Estimated by a model fitted to DFT

ML-r²SCAN+rVV10 run on Ga(010) on BaSO4(100) (baryte structure) (remark: this method failed a lab check: a work of adhesion's change between two substrates) finished: W_sep = 0.57 J m-2
ML-r²SCAN+rVV10 run on film of Ta₂N (0001) (P3̄1m) on Ti (101̄0) (P6₃/mmc) finished: W_sep = 5.06 J m-2
ML-r²SCAN+rVV10 run on film of Cr₂AlC (101̄0) (P6₃/mmc) on PbSe (110) (Fm3̄m) (remark: this method failed a lab check: work of separation) finished: W_sep = 1.01 J m-2
ML-r²SCAN+rVV10 run on P21/m HfS3(001) on R-3c IrF3(01-12) finished: W_sep = 0.6 J m-2
ML-r²SCAN+rVV10 run on film of NdGa₂ (101̄1) (P6/mmm) on ScTe (101̄3) (P6₃/mmc) finished: W_sep = 1.86 J m-2
ML-r²SCAN+rVV10 run on film of HoTl (110) (Pm3̄m) on PrPt₂ (110) (Fd3̄m) finished: W_sep = 2.95 J m-2
ML-r²SCAN+rVV10 run on film of ZrAl₃ (001) (I4/mmm) on NdZn (110) (Pm3̄m) finished: W_sep = 2.34 J m-2
ML-r²SCAN+rVV10 run on film of Ru (0001) on MoSi₂ (101) (remark: this method has passed no lab check, and failed one on pairs that react) finished: W_sep = 4.6 J m-2
ML-r²SCAN+rVV10 run on film of LuRh₂ (111) (Fd3̄m) on LaMg₃ (111) (Fm3̄m) finished: W_sep = 3.96 J m-2
ML-r²SCAN+rVV10 run on film of LaPt₂ (100) (Fd3̄m) on PbTiO₃ (100) (Pm3̄m) (remark: this method failed a lab check: work of separation) finished: W_sep = 2.04 J m-2
ML-r²SCAN+rVV10 run on film of Hf (0001) on quartz-type GeO₂ (0001) (remark: this method failed a lab check: a work of adhesion's change between two substrates) finished: W_sep = 1.86 J m-2
ML-r²SCAN+rVV10 run on film of Nb₅Ge₃ (110) (I4/mcm) on LuPd (110) (Pm3̄m) finished: W_sep = 2.83 J m-2
ML-r²SCAN+rVV10 run on film of Ca₂SnO₄ (010) (Pbam) on GaSe (0001) (P6₃/mmc) finished: W_sep = 0.38 J m-2
ML-r²SCAN+rVV10 run on film of Pr (0001) (P6₃/mmc) on KErTe₂ (101̄4) (R3̄m) (remark: this method failed a lab check: work of separation) finished: W_sep = 1.23 J m-2
ML-r²SCAN+rVV10 run on film of Au (100) (Fm3̄m) on MoSe₂ (0001) (P6₃/mmc) (remark: this method failed a lab check: work of separation) finished: W_sep = 0.86 J m-2
ML-r²SCAN+rVV10 run on film of Li (110) (Im3̄m) on YPt₃ (100) (Pm3̄m) finished: W_sep = 3.78 J m-2
ML-r²SCAN+rVV10 run on film of Er (0001) (P6₃/mmc) on ZrB₂ (101̄1) (P6/mmm) finished: W_sep = 3.22 J m-2
ML-r²SCAN+rVV10 run on film of Be (0001) on Ta₃N₅ (110) (remark: this method failed its lab check) finished: W_sep = 1.56 J m-2
ML-r²SCAN+rVV10 run on film of Cu₂SnTe₃ (010) (Imm2) on BeSe (110) (F4̄3m) (remark: this method failed a lab check: work of separation) finished: W_sep = 0.21 J m-2
ML-r²SCAN+rVV10 run on Pm-3m Na3OCl(110) on Fd-3m Ca2Ta2O7(110) finished: W_sep = 0.97 J m-2
ML-r²SCAN+rVV10 run on film of V₃Sn (110) (Pm3̄n) on RuSi (110) (P2₁3) (remark: this method failed a lab check: work of separation) finished: W_sep = 5.64 J m-2
ML-r²SCAN+rVV10 run on R-3m Sb2Te2Se(0001) on R-3 SbI3(01-12) finished: W_sep = 0.2 J m-2
ML-r²SCAN+rVV10 run on Fm-3m TiN(100) on Fm-3m SnF3(100) (remark: this method failed a lab check: work of separation) finished: W_sep = 0.99 J m-2
ML-r²SCAN+rVV10 run on film of Al₃Sc (111) on YPO₄ (100) (remark: this method failed a lab check: a work of adhesion's change between two substrates) finished: W_sep = 0.84 J m-2
ML-r²SCAN+rVV10 run on film of TaAs₂ (101̄) (C2/m) on BeF₂ (101̄1) (P3₁21) (remark: this method failed a lab check: work of separation) finished: W_sep = 0.46 J m-2
ML-r²SCAN+rVV10 run on film of AlInN₂ (100) (Pmc2₁) [wurtzite (11-20)] on Gd₃BiO₃ (100) (C2/m) finished: W_sep = 1.96 J m-2
ML-r²SCAN+rVV10 run on film of NiSb₂ (010) (Pnnm) on ZnGeN₂ (100) (Pna2₁) (remark: this method failed a lab check: work of separation) finished: W_sep = 1.45 J m-2
ML-r²SCAN+rVV10 run on film of NiAl (110) (Pm3̄m) on Po (100) (Pm3̄m) finished: W_sep = 1.06 J m-2
ML-r²SCAN+rVV10 run on film of TiO (201̄) (C2/m) on PrOI (001) (P4/nmm) (remark: this method failed a lab check: work of separation) finished: W_sep = 0.54 J m-2
ML-r²SCAN+rVV10 run on film of Cs (100) (Im3̄m) on V₃B₄ (110) (Immm) finished: W_sep = 1.21 J m-2
ML-r²SCAN+rVV10 run on film of ZrN (100) (Fm3̄m) on ThP (100) (Fm3̄m) finished: W_sep = 1.24 J m-2
ML-r²SCAN+rVV10 run on Fm-3m LiH(100) on Fm-3m K2Te(110) finished: W_sep = 0.28 J m-2